Output of a DFT surrogate for real and hypothetical materials (not simulated directly).

- Pd2Ge/BeTe(110) interface: ML-r2SCAN interface energy 1.11 J/m²